# Approximate values from a learned model for materials that may not exist (not first-principles results)

Zr$_{9}$Ti$_{6}$Co$_{2}$BMo$_{8}$ (Pmc2$_{1}$) by ML-r²SCAN => elastic stiffness C33 212 GPa
IrV$_{3}$ (Immm) by ML-r²SCAN => elastic stiffness C33 439 GPa
GaCoIr$_{2}$ (P4/mmm) by ML-r²SCAN => elastic stiffness C33 325 GPa
Hf6Bi4RhSe (Immm) by ML-r2SCAN+rVV10 => elastic stiffness C33 121 GPa
Dy₃InSi₂ (P4/mmm) by ML-r²SCAN => elastic stiffness C33 121 GPa
Ga$_{2}$InY (P4/mmm) by ML-r²SCAN => elastic stiffness C33 122 GPa
C$_{22}$H$_{24}$CoBr$_{4}$O$_{8}$ (P-1) by ML-r2SCAN+rVV10 => elastic stiffness C33 33 GPa
Ba3P2Si4 (C2/m) by ML-r²SCAN => elastic stiffness C33 98 GPa
AgCuS (copper silver sulfide) (Fddd) by ML-r2SCAN+rVV10 => elastic stiffness C33 75 GPa
Au$_{6}$Rh$_{9}$Zn$_{6}$Y$_{2}$Ca$_{6}$ (C2) by ML-r²SCAN => elastic stiffness C33 152 GPa
Sc$_{8}$Ca$_{8}$SbAs (I4/mmm) by ML-r²SCAN => elastic stiffness C33 54 GPa
AuFe$_{3}$Ga$_{5}$In$_{2}$ (Cmmm) by ML-r²SCAN => elastic stiffness C33 155 GPa